Surrogate-model predictions for known or invented materials (not simulated directly)

When Sn₆CuPb₂ [I4₁/acd] is calculated with ML-DFT (r2SCAN), the bulk modulus K is 50.4 GPa.
When RhSmSe₃ [Pnma] is calculated with ML-DFT (r2SCAN), the bulk modulus K is 89 GPa.
We ran ML-DFT (r2SCAN) on Al₃NaAs₂Te₂ [P4̄m2] and found that its bulk modulus K is 46.6 GPa.
When TiV2Al [P4/mmm] is calculated with ML-DFT (r2SCAN), the bulk modulus K is 113 GPa.
We ran ML-r2SCAN+U on BeMn₂Ti₃P₆O₂₄ [R3] and found that its bulk modulus K is 134 GPa.
We ran ML-DFT (PBEsol) on WYN₃ [P2₁/m] and found that its bulk modulus K is 127 GPa.
We ran ML-r2SCAN+rVV10 on C₁₆H₆PtN₈ [Pmmn] and found that its bulk modulus K is 15.7 GPa.
We ran ML-DFT (r2SCAN) on Ba2Cu(PO4)2 [C2/m] and found that its bulk modulus K is 65 GPa.
We ran ML-DFT (r2SCAN) on ScZnPS [P3m1] and found that its bulk modulus K is 87 GPa.
When Be₁₅PC₈ [Cm] is calculated with ML-DFT (r2SCAN), the bulk modulus K is 188 GPa.
When Pt₆Mn₅Sc [Cmmm] is calculated with ML-DFT (r2SCAN), the bulk modulus K is 173 GPa.
We ran ML-DFT (r2SCAN) on FeGa₅Sc₆ [Cmmm] and found that its bulk modulus K is 84 GPa.
When cesium hexabromostannate [Fm3̄m] is calculated with ML-DFT (r2SCAN), the bulk modulus K is 11.1 GPa.
When HfAg₂GeO₅ [C2/m] is calculated with ML-DFT (r2SCAN), the bulk modulus K is 108 GPa.
When Pt₃Ga₈Pa₉C [P3̄m1] is calculated with ML-DFT (PBEsol), the bulk modulus K is 125 GPa.
When Rb2Cr(HPO4)(H2PO4)F2 [P21] is calculated with ML-r2SCAN+U, the bulk modulus K is 34.8 GPa.